* K$_7$La$_3$Mg$_2$Ge$_2$S$_{14}$ (C2/c, monoclinic): ML-r2SCAN+rVV10, without spin-orbit coupling, over all directions mean electron effective mass 1.18 m_e